A machine-learned model estimated all of the following values to approximate the stated functional; they are not calculations or measurements. Some random noise has been added.

For the interfacial segregation energy (energy at the preferred interface site, taking the semiconductor interior as zero) of one B atom in place of a host Ge atom at an interface site in the Na (bcc)/Ge(111) stack (remark: an idealized interface), ML-r2SCAN yields 0.1 eV.
At the ML-r2SCAN level, the segregation energy (minimum dopant energy over interface sites minus its energy within the semiconductor) for N on the Si sublattice at the interface that Si(111) forms with K (bcc) (remark: an idealized interface) is about -2.42 eV.
We report the ML-r2SCAN interfacial dopant segregation energy for one F atom in an interstitial position at the interface of Ge(111) with an overlayer of YIn3 (remark: an idealized interface) as about -2.8 eV.
ML-r2SCAN predicts the segregation energy (dopant energy at the best interface site minus that inside the semiconductor) for a substitutional Bi atom placed at the Pd3Pb (relaxed from COD 1538795)-on-SiGe(001) interface (remark: an idealized interface) to be -2.1 eV.
Note on an interstitial Cl atom at the junction of MoSi2 and Ge(001) (remark: an idealized interface): interfacial segregation energy (energy at the preferred interface site, taking the semiconductor interior as zero) with ML-r2SCAN is -3.0 eV.
Q: What is the ML-r2SCAN segregation energy (best interface site versus semiconductor bulk, negative values favour pile-up) for substitutional N on the Si site at the buried interface of Os (hcp)-covered Si(001) (remark: an idealized interface)? A: -2.2 eV.
Evaluating the segregation energy (dopant energy at the best interface site minus that inside the semiconductor) for one W atom in an interstitial position at the interface between Be and Si(110) (remark: an idealized interface) with ML-r2SCAN gives -2.5 eV.
